These calculated values have been blurred a little, so none is exact

* 2H-AlN, (Ca_Al + V_Al) complex: approximate DFT-HSE06 (remark: the host may rearrange around Ca_Al–v_Al(-1); Ca_Al–v_Al can rearrange into a lower defect) transition level below conduction band (-1/-2) 3.34 eV
* alpha-Al2O3, (C_Al + Ge_Al) complex: approximate DFT-HSE06 (remark: C_Al–Ge_Al(-2) has rearranged away from the named sites; the host may rearrange around C_Al–Ge_Al(-2); C_Al–Ge_Al(-3) has rearranged away from the named sites; the host may rearrange around C_Al–Ge_Al(-3)) transition level below conduction band (-2/-3) 1.76 eV
* zinc-blende GaAs (F-43m), Se on As's site next to a vacancy of As: approximate DFT-HSE06 (remark: the host may rearrange around Se_As–v_As(0); Se_As–v_As(-2) can rearrange into a lower defect; Se_As–v_As can rearrange into a lower defect) transition level below conduction band (0/-2) 0.49 eV
* bixbyite Sc2O3, (Si_Sc + H_i) complex: approximate DFT-HSE06 transition level below conduction band (0/-2) 0.07 eV
* zinc-blende SiGe (F-43m), P on Si's site next to a vacancy of Si, an ordered alloy: approximate DFT-HSE06 (remark: P_Si–v_Si(-1) can rearrange into a lower defect; P_Si–v_Si can rearrange into a lower defect) transition level below conduction band (0/-1) 0.31 eV
* monoclinic Ga2O3, (C_O + F_O) complex: approximate DFT-HSE06 (remark: the host may rearrange around C_O–F_O(+3)) transition level below conduction band (+3/+1) 2.5 eV